Estimates for ideal, clean interfaces

1. C15 YNi2 (110)/rhombohedral B (01-12) stack: ML-estimated r2SCAN+rVV10 (remark: this method failed a lab check: work of separation) W_sep 4.26 J/m2
2. cubic HfW2 (110)/rhombohedral InF3 (10-14) stack: ML-estimated r2SCAN+rVV10 (remark: this method failed a lab check: work of separation) W_sep 3.15 J/m2
3. tetragonal Ir3Si (001)/orthorhombic Pd3B (001) stack: ML-estimated r2SCAN+rVV10 W_sep 3.94 J/m2
4. spinel MgIn2S4 (100)/β-In2S3 (001) stack: ML-estimated r2SCAN+rVV10 W_sep 0.38 J/m2
5. TiSi2 (111) [Fddd]/orthorhombic YSi (010) stack: ML-estimated r2SCAN+rVV10 W_sep 2.16 J/m2
6. P4/nmm CaHBr(001) on C2/c Ta2O5(110): ML-estimated r2SCAN+rVV10 W_sep 0.31 J/m2
7. Fm-3m NiO(100) on I-42d AgAlTe2(101): ML-estimated r2SCAN+rVV10 W_sep 0.62 J/m2
8. orthorhombic CaCl2 (110)/tetragonal PdS (101) stack: ML-estimated r2SCAN+rVV10 W_sep 0.59 J/m2
9. TiN(001) on LiGaO2(100) (β-NaFeO2 structure): ML-estimated r2SCAN+rVV10 (remark: this method failed a lab check: a work of adhesion's change between two substrates) W_sep 1.69 J/m2
10. fcc Ag (100)/orthorhombic BaPd (111) stack: ML-estimated r2SCAN+rVV10 W_sep 1.5 J/m2
11. CsCl-type TbZn (100)/delafossite PtCoO2 (01-12) stack: ML-estimated r2SCAN+rVV10 W_sep 3.91 J/m2
12. P63/mmc Mg(10-11) on P-6m2 TaN(10-11): ML-estimated r2SCAN+rVV10 W_sep 2.44 J/m2
13. half-Heusler VFeSb (110)/cubic CsH (100) stack: ML-estimated r2SCAN+rVV10 W_sep 1 J/m2
14. hexagonal TaSi2 (10-10)/SiO2 (100) [P4_12_12] stack: ML-estimated r2SCAN+rVV10 (remark: this method failed a lab check: work of separation) W_sep 2.96 J/m2
15. Be (0001)/V-ended V2AlC (0001) (211 MAX structure) interface: ML-estimated r2SCAN+rVV10 (remark: this method has passed no lab check, and failed one on pairs that react) W_sep 4.66 J/m2
16. trigonal Pr2O3 (0001)/tetragonal La2Pd2O5 (100) stack: ML-estimated r2SCAN+rVV10 W_sep 1.32 J/m2